Estimates from a network trained on simulations:

[ML-r²SCAN+rVV10 with HSE06 band edges] Al(110)/SnSe₂(0001) stack (remark: this method failed a lab check): ΦBn = 0.27 eV
[ML-r²SCAN+rVV10 with HSE06 band edges] Ti₃AlN(110)/Ca₄Sb₂O(001) stack (remark: this method failed a lab check): ΦBn = 0.18 eV
[ML-r²SCAN+rVV10 with HSE06 band edges] PaAs(100)/BaO(100) stack (remark: this method failed a lab check): ΦBn = -0.05 eV
[ML-r²SCAN+rVV10 with HSE06 band edges] PrMg₂(110)/AgInS₂(110) stack, fit 4 (remark: this method failed a lab check; 4f levels left out): ΦBn = -0.16 eV
[ML-r²SCAN+rVV10 with HSE06 band edges] Fm-3m Au(100) on I-42d MgSiAs2(001) (remark: this method failed a lab check): ΦBn = 1.04 eV
[ML-r²SCAN+rVV10 with HSE06 band edges] Pm-3m ScAl3(110) on P42/mnm TiO2(100), fit 3 (remark: this method failed a lab check): ΦBn = 0.47 eV
[ML-r²SCAN+rVV10 with HSE06 band edges] ThTe(110)/Li₂O(111) stack (remark: this method failed a lab check): ΦBn = 2.09 eV
[ML-r²SCAN+rVV10 with HSE06 band edges] Co₂Si(001)/CdTe(110) stack (remark: this method failed a lab check): ΦBn = 0.03 eV
[ML-r²SCAN+rVV10 with HSE06 band edges] Ag(111)/NaMgAs(001) stack (remark: this method failed a lab check): ΦBn = 0.77 eV
[ML-r²SCAN+rVV10 with HSE06 band edges] Zr₅Ge₃(10-10)/TiO₂(101) (I4₁/amd) stack (remark: this method failed a lab check): ΦBn = 0.10 eV
[ML-r²SCAN+rVV10 with HSE06 band edges] WN(10-10)/CaHI(001) stack (remark: this method failed a lab check): ΦBn = 2.35 eV
[ML-r²SCAN+rVV10 with HSE06 band edges] P4/mmm Ba2Nb5O9(001) on C2/c CaAl4O7(11-1) (remark: this method failed a lab check): ΦBn = 1.69 eV